# Machine-learning estimates (not calculations)

We ran ML-hybrid DFT (HSE06) on a Sr2VMoO6(010) slab (space group Cmme, No. 67) (from the bulk band edges) and found that its ionization potential is 3.71 eV.

We ran ML-HSE06+SOC on a Si1−xGex (x = 0.96875)/Si1−xGex (x = 0.65625) heterostructure on a (001) Si0.59375Ge0.40625 substrate (remark: this method failed a lab check) and found that its electron barrier from the first layer into the second is -0.12 eV.

We ran ML-r²SCAN+rVV10 on an isolated Mn impurity in Bi (space group R-3m, No. 166) and found that its heat of solution from its element is 1.04 eV.

We ran ML-r²SCAN with HSE06 band edges on a ScNiSi contact to In2AsP(001) (remark: this method failed a lab check) and found that its electron barrier is -0.18 eV.

We ran ML-DFT (r2SCAN) on Ru2WO6 (space group P213, No. 198) and found that its shear modulus is 58 GPa.

When two-layer CoSe2 is calculated with ML-r²SCAN+rVV10 (remark: this method failed a lab check), the work of separation is 0.692 J/m².

When a Ge1−xSnx (x = 0.125)/Si1−xGex (x = 0.78125) heterostructure on a (001) AlAs0.1875P0.8125 substrate is calculated with ML-HSE06+SOC (remark: this method failed a lab check), the hole barrier from the first layer into the second is 0.49 eV.

We ran an ML model of the study of adsorption in HSE06+D4 (starting from r²SCAN's structures) on a ScFeGe(010) slab (space group Pnma, No. 62) and found that its adsorption energy of H by HSE06+D4 is -1.11 eV.

We ran ML-DFT (r2SCAN) on largely disordered Tl3Ir on amorphous HfO2 (remark: a learned potential made the glass; this method failed a lab check) and found that its effective work function is 3.98 eV.

We ran an ML model of a dielectric-dependent hybrid+SOC on β-Al0.25Ga1.75O3/β-Al0.75In0.5Ga0.75O3 on β-AlIn0.25Ga0.75O3(001) (remark: this method failed a lab check) and found that its hole barrier from the first layer into the second is -0.14 eV.

When LiAuO2 (space group P21/c, No. 14) is calculated with ML-DFT (r2SCAN), the mean lattice thermal conductivity with one isotope of each element at 300 K by the Boltzmann equation in r2SCAN is 6.3 W/(m K).

When ordered SiTe1.25Se0.75 (space group I-4, No. 82) is calculated with ML-hybrid DFT (HSE06), the formation energy is -0.26 eV per atom.